CrFe4Ge6 (I-42m), (110) surface
functional: ML-r2SCAN
surface energy: 1.23 J/m²